formula  space group  case  functional  result
TiSnMoO7  R3m  -  ML-r²SCAN+rVV10  cell volume per atom 13.6 Å3/atom
Y-Nb-Pt compound YNb2Pt9  I4/mmm  -  ML-DFT (r2SCAN)  reflectance at 650 nm 55.2 %
Y-Zn-Al compound Y3Zn9Al2  Amm2  -  ML-DFT (r2SCAN)  average interband ε₂ between 800 and 2500 nm 44.0
Sc2Ti4Al12Ga5Pt  P3m1  -  ML-DFT (r2SCAN)  lowest-energy plasmon 15.9 eV
Os14W2Sb (osmium tungsten antimonide)  I4/mmm  -  ML-r²SCAN+rVV10  calculated density 19.5 g cm⁻³
La-Fe-Sn-Pd compound La4Fe2Sn6Pd  Cmcm  -  ML-DFT (r2SCAN)  maximum plasma energy ħω_p 2.27 eV
BaMg3F8 (barium magnesium fluoride)  Pm-3m  at a temperature of 300 K  ML-DFT (r2SCAN)  κ_L at 100 nm grain size 2.45 W m⁻¹ K⁻¹
Mn-Zn-Co-Ni compound Mn3Zn28Co15Ni4  Im-3m  -  ML-DFT (r2SCAN)  spontaneous magnetization 0.501 T